Machine-learning estimates, not calculations

At the ML-r2SCAN+rVV10 level, YCo5(10-10) on top of Ba2ZnN2(101) (remark: this method failed a lab check: work of separation) shows a work of separation of 0.9 J/m².
At the ML-r2SCAN+rVV10 level, P-6m2 WN(0001) on P41212 SiO2(101) (remark: this method failed a lab check: work of separation) shows a work of separation of 2.8 J/m².
At the ML-r2SCAN+rVV10 level, Pm-3m VTc(110) on Fd-3m ScNi2(110) shows a work of separation of 4.6 J/m².
According to ML-r2SCAN+rVV10, Pm-3m KTaO3(110) on Fm-3m RbCl(110) has a work of separation of 0.5 J/m².
At the ML-r2SCAN+rVV10 level, Cu(001) on CaZrO3(001) (orthorhombic perovskite structure) (remark: this method failed a lab check: a work of adhesion's change between two substrates) shows a work of separation of 1.1 J/m².
According to ML-r2SCAN+rVV10, Al(111) on top of PdTe2(0001) has a work of separation of 1 J/m².
At the ML-r2SCAN+rVV10 level, Cu3TaSe4(100) on top of ZnGa2O4(100) shows a work of separation of 1.2 J/m².
At the ML-r2SCAN+rVV10 level, Pm-3m LaSn3(100) on I4/m Ti5Se4(110) shows a work of separation of 1 J/m².
At the ML-r2SCAN+rVV10 level, AcH2(111) on top of Zr3O(0001) shows a work of separation of 1.9 J/m².
At the ML-r2SCAN+rVV10 level, LiRhO2(0001) on top of Si(110) shows a work of separation of 1 J/m².
According to ML-r2SCAN+rVV10, Cmcm BaPd(010) on P63/mmc V2GaC(0001) has a work of separation of 1.7 J/m².
According to ML-r2SCAN+rVV10, Au2O3(110) on top of IrP3(100) has a work of separation of 4.7 J/m².
According to ML-r2SCAN+rVV10, ZrC(100) on top of MgO(100) (remark: this method failed a lab check: work of separation) has a work of separation of 0.7 J/m².
According to ML-r2SCAN+rVV10, CaAg(010) on top of MgF2(100) (remark: this method failed a lab check: work of separation) has a work of separation of 0.7 J/m².
According to ML-r2SCAN+rVV10, Mg(0001) on Na2O(111) (antifluorite structure) (remark: this method failed a lab check: a work of adhesion's change between two substrates) has a work of separation of 0.3 J/m².
According to ML-r2SCAN+rVV10, I4/mmm CaO2(001) on P4/mmm TlAlF4(001) has a work of separation of 0.2 J/m².
According to ML-r2SCAN+rVV10, P4/mmm TiAl(001) on Pm-3m ZrIr3(111) has a work of separation of 5.4 J/m².
At the ML-r2SCAN+rVV10 level, Ir(100) on top of KBr(110) (remark: this method failed a lab check: work of separation) shows a work of separation of 0.7 J/m².
At the ML-r2SCAN+rVV10 level, ZrGe(001) on top of MnGa(001) shows a work of separation of 2.9 J/m².
At the ML-r2SCAN+rVV10 level, MgAl2O4(100) on top of BiOI(001) shows a work of separation of 0.3 J/m².
At the ML-r2SCAN+rVV10 level, Cu3Al(100) on top of RbHoSe2(10-11) (remark: this method failed a lab check: work of separation) shows a work of separation of 0.7 J/m².
According to ML-r2SCAN+rVV10, HoHg(110) on top of Nb3B4(101) has a work of separation of 3.2 J/m².
According to ML-r2SCAN+rVV10, Cmcm ScSi(010) on Pm-3m YAg(110) has a work of separation of 1.9 J/m².
According to ML-r2SCAN+rVV10, NiAl(110)/TaSi2(11−21) (C40 structure) (remark: this method has passed no lab check, and failed one on pairs that react) has a work of separation of 3.1 J/m².
According to ML-r2SCAN+rVV10, NdHg(111) on top of RuGa2(001) (remark: this method failed a lab check: work of separation) has a work of separation of 2.4 J/m².
At the ML-r2SCAN+rVV10 level, Ga(010)/Y-ended YB2(0001) (aluminium diboride structure) (remark: this method has passed no lab check, and failed one on pairs that react) shows a work of separation of 2.6 J/m².
According to ML-r2SCAN+rVV10, Fm-3m Co2MnGe(100) on Fm-3m NaF(100) (remark: this method failed a lab check: work of separation) has a work of separation of 0.6 J/m².
According to ML-r2SCAN+rVV10, Bi2O2S(011) on top of orthorhombic BaTiO3(100) has a work of separation of 1.1 J/m².
According to ML-r2SCAN+rVV10, PbF4(001) on top of CaO(100) has a work of separation of 0.9 J/m².
According to ML-r2SCAN+rVV10, Pd4S(100) on top of Be(10-10) has a work of separation of 4.3 J/m².
According to ML-r2SCAN+rVV10, I4/mcm Fe2B(101) on R-3m ScAlCO(01-12) (remark: this method failed a lab check: work of separation) has a work of separation of 1.6 J/m².
At the ML-r2SCAN+rVV10 level, P42/mnm RuO2(100) on P4/mmm CuAu(001) shows a work of separation of 2.3 J/m².